According to ML-r2SCAN+rVV10 with HSE06 band edges, the Cu2HgGeS4(001)/BaAl2Te4(100) interface has a valence band offset ΔEv (positive if lower in BaAl2Te4) of 0.8 eV.
At the ML-r2SCAN+rVV10 with HSE06 band edges level, the Na3As(0001)/BaSnO3(110) interface shows a valence band offset ΔEv (positive if lower in BaSnO3) of 2.9 eV.
According to ML-r2SCAN+rVV10 with HSE06 band edges, the MgF2(110)/InSe(0001) [P-6m2] interface has a valence band offset ΔEv (positive if lower in InSe) of -5.7 eV.
At the ML-r2SCAN+rVV10 with HSE06 band edges level, the AlInP2(112) [zincblende (110)]/Ta3N5(001) interface shows a valence band offset ΔEv (positive if lower in Ta3N5) of 0.9 eV.
According to ML-r2SCAN+rVV10 with HSE06 band edges, the Ca4P2O(001)/tetragonal BaTiO3(110) interface has a valence band offset ΔEv (positive if lower in BaTiO3) of 3.0 eV.
At the ML-r2SCAN+rVV10 with HSE06 band edges level, the Ge2ON2(100)/Bi2TeO5(100) interface shows a valence band offset ΔEv (positive if lower in Bi2TeO5) of -1.2 eV.
At the ML-r2SCAN+rVV10 with HSE06 band edges level, the BaO2(001)/SrTiO3(110) interface shows a valence band offset ΔEv (positive if lower in SrTiO3) of 1.1 eV.
According to ML-r2SCAN+rVV10 with HSE06 band edges, Fm-3m LiH(100) on F-43m AlAs(110) has a valence band offset ΔEv (positive if lower in AlAs) of -1.4 eV.
According to ML-r2SCAN+rVV10 with HSE06 band edges, the Sc2S3(111)/Tm2O2S(0001) interface (remark: 4f levels left out) has a valence band offset ΔEv (positive if lower in Tm2O2S) of 0.2 eV.
According to ML-r2SCAN+rVV10 with HSE06 band edges, Fm-3m Xe(110) on Pnma GeSe(001), fit 2 has a valence band offset ΔEv (positive if lower in GeSe) of -3.2 eV.
At the ML-r2SCAN+rVV10 with HSE06 band edges level, the AgCd2GaS4(100)/Bi2O2Se(112) interface shows a valence band offset ΔEv (positive if lower in Bi2O2Se) of -0.1 eV.
At the ML-r2SCAN+rVV10 with HSE06 band edges level, the Na3Sb(0001)/Li3P(0001) interface shows a valence band offset ΔEv (positive if lower in Li3P) of 0.3 eV.
According to ML-r2SCAN+rVV10 with HSE06 band edges, P-421m BaSe3(001) on I-4 Cu2ZnSnS4(100) has a valence band offset ΔEv (positive if lower in Cu2ZnSnS4) of -0.4 eV.
At the ML-r2SCAN+rVV10 with HSE06 band edges level, the LaLuO3(100)/RbLuSe2(10-14) interface shows a valence band offset ΔEv (positive if lower in RbLuSe2) of -1.9 eV.
At the ML-r2SCAN+rVV10 with HSE06 band edges level, the Ag2SiS3(001)/ZnO2H2(101) interface, fit 2 shows a valence band offset ΔEv (positive if lower in ZnO2H2) of 1.9 eV.
According to ML-r2SCAN+rVV10 with HSE06 band edges, Pmn21 AgCu2PS4(110) on Pn-3m Cu2O(111) has a valence band offset ΔEv (positive if lower in Cu2O) of -0.4 eV.
According to ML-r2SCAN+rVV10 with HSE06 band edges, P-3m1 Pr2O3(0001) on C2/m BiS2(10-1) (remark: 4f levels left out) has a valence band offset ΔEv (positive if lower in BiS2) of -1.4 eV.
At the ML-r2SCAN+rVV10 with HSE06 band edges level, Fm-3m RbBr(100) on P4/nmm PbBrF(001) shows a valence band offset ΔEv (positive if lower in PbBrF) of 0.8 eV.
At the ML-r2SCAN+rVV10 with HSE06 band edges level, the Cu3VS4(110)/hexagonal GaN(11-20) interface shows a valence band offset ΔEv (positive if lower in GaN) of 0.9 eV.
At the ML-r2SCAN+rVV10 with HSE06 band edges level, the Bi2Se3(0001)/NaYS2(0001) interface shows a valence band offset ΔEv (positive if lower in NaYS2) of -0.9 eV.
At the ML-r2SCAN+rVV10 with HSE06 band edges level, the SiSe2(110)/Sb2S3(100) interface shows a valence band offset ΔEv (positive if lower in Sb2S3) of -0.6 eV.
According to ML-r2SCAN+rVV10 with HSE06 band edges, I41/amd ScVO4(101) on Cmc21 Cs2S3(110) has a valence band offset ΔEv (positive if lower in Cs2S3) of -2.9 eV.
At the ML-r2SCAN+rVV10 with HSE06 band edges level, the NaCl(100)/CdCN2(11-20) interface shows a valence band offset ΔEv (positive if lower in CdCN2) of -2.1 eV.
At the ML-r2SCAN+rVV10 with HSE06 band edges level, R-3m CuAlO2(01-12) on Fm-3m CaS(100) shows a valence band offset ΔEv (positive if lower in CaS) of -0.1 eV.
At the ML-r2SCAN+rVV10 with HSE06 band edges level, the CaSc2O4(001)/BaSnO3(100) interface shows a valence band offset ΔEv (positive if lower in BaSnO3) of 0.4 eV.
At the ML-r2SCAN+rVV10 with HSE06 band edges level, Aem2 Bi2TeO5(100) on Fm-3m PbS(110) shows a valence band offset ΔEv (positive if lower in PbS) of -2.0 eV.
According to ML-r2SCAN+rVV10 with HSE06 band edges, the SnS2(0001)/RaF2(110) interface has a valence band offset ΔEv (positive if lower in RaF2) of 0.9 eV.
According to ML-r2SCAN+rVV10 with HSE06 band edges, the Ba2BiSbO6(01-12)/ZnCr2O4(100) interface has a valence band offset ΔEv (positive if lower in ZnCr2O4) of 1.1 eV.
At the ML-r2SCAN+rVV10 with HSE06 band edges level, the NaBr(100)/BaF2(110) interface shows a valence band offset ΔEv (positive if lower in BaF2) of 2.9 eV.
At the ML-r2SCAN+rVV10 with HSE06 band edges level, Pbam Pb3O4(100) on F-43m ScPdSb(110) shows a valence band offset ΔEv (positive if lower in ScPdSb) of -1.7 eV.
According to ML-r2SCAN+rVV10 with HSE06 band edges, the PbTe(100)/RbLuSe2(11-20) interface has a valence band offset ΔEv (positive if lower in RbLuSe2) of 0.7 eV.
According to ML-r2SCAN+rVV10 with HSE06 band edges, the Ag3PS4(110)/Rb2PtC2(11-20) interface has a valence band offset ΔEv (positive if lower in Rb2PtC2) of -1.4 eV.